Similarly, the ML-estimated volume per atom of KLaH2S2O9 is 12.40 Å³.
In the case of SiAg$_3$Te$_2$, the room-temperature ML-estimated bulk modulus is 43 GPa.
BaBrF$_{0.97}$Cl$_{0.03}$ (RT): ML-estimated refractive index = 1.8
Ca$_2$Nb$_5$Os$_3$ (room temperature) — ML-estimated average volume per atom: 19.32 Å³/atom
In contrast, TlAs(SiO3)2 has an ML-estimated highest optical phonon frequency of 140 meV.
pretty sure the ML-estimated Young's modulus of HHf$_4$CN$_4$ is 248 GPa
Sr$_4$Ce$_2$ZnCo$_2$O$_{11}$'s room-temperature ML-estimated volume per atom is 13.44 Å^3.
If I recall correctly, AlCu$_2$ has an ML-estimated Debye temperature of 380 K.